Estimated by a model fitted to DFT

Formula  Space group  System  Method  Remark  Result
InGaZnO4  P2/m  Ag on Zn's site next to interstitial O, an ordered alloy  ML-HSE  -  pairing energy for Ag_{Zn}× + Oᵢ• → (Ag_{Zn}-Oᵢ)• (positive = bound) 0.38 eV
diamond-cubic Ge  -  defect pair of Fe at an interstitial site and substitutional Si  ML-HSE  shallow levels aren't counted  trap level Et − Ev (+/0) 0.46 eV